These calculated values have been blurred a little, so none is exact

Crystal & Case & Method & Remark & Result \\
\hline
orthorhombic Si2N2O & Ni_i diffusion, charge state +1, unpaired electrons: 1 & approximate DFT-r2SCAN & - & migration barrier along [0 0 1] 0.07 eV \\
zinc blende ZnS & Be_i diffusion, charge state +2 & approximate DFT-r2SCAN & - & migration barrier for 3D diffusion 1.03 eV \\
zinc blende GaAs & Hf_i diffusion, charge state +2, unpaired electrons: 2 & approximate DFT-HSE06 & The search reached its limit of time before it had tried every likely hop, so a lower path is likelier than usual; If the spin changes on the way, to 0 unpaired electrons, the barrier in r2SCAN could be as low as 0.98 eV; If the spin changes on the way, to 0 unpaired electrons, the barrier in HSE06 could be as low as 1.01 eV & migration barrier for 3D diffusion 2.3 eV \\
4H-SiC & La_i diffusion, charge state +3 & approximate DFT-HSE06 & - & migration barrier in the (0 0 1) plane 2.64 eV \\